Cu3Se8 (R-3)
functional: ML-r²SCAN
mean sound speed: 2.17 km/s

CaFeGe(PO4)3 (R3c)
functional: ML-r2SCAN+U
mean sound speed: 4.84 km/s

CuCr3(AsO4)6 (P1)
functional: ML-r2SCAN+U
mean sound speed: 3.33 km/s

MgHf4NiC2 (P-6m2)
functional: ML-r²SCAN
mean sound speed: 2.76 km/s

Ge3As2Se3 (P4/mmm)
functional: ML-r2SCAN+rVV10
mean sound speed: 2.78 km/s

Be3Te2Se (Cc)
functional: ML-r2SCAN+rVV10
mean sound speed: 3.43 km/s

La2FeRhTe6 (Cmcm)
functional: ML-r2SCAN+rVV10
mean sound speed: 2.05 km/s

ScGa7O12 (P-1)
functional: ML-r²SCAN
mean sound speed: 4.18 km/s

Ta6RhZn5 (Immm)
functional: ML-r²SCAN
mean sound speed: 2.42 km/s

LiH2AsO4 (P21/c)
functional: ML-r²SCAN
mean sound speed: 2.81 km/s

YZr9Sc4Mo2Ru (Cmm2)
functional: ML-r²SCAN
mean sound speed: 2.72 km/s

Sr2In2Al (C2/m)
functional: ML-r²SCAN
mean sound speed: 2.51 km/s

Zr2ZnRh4As4 (Pm)
functional: ML-r²SCAN
mean sound speed: 2.87 km/s

Zr12In3Zn (P4/mmm)
functional: ML-r²SCAN
mean sound speed: 3.05 km/s

BaMg2PtO6 (P2/m)
functional: ML-r²SCAN
mean sound speed: 2.99 km/s

Mn3Zn2N (P4132)
functional: ML-r²SCAN
mean sound speed: 3.85 km/s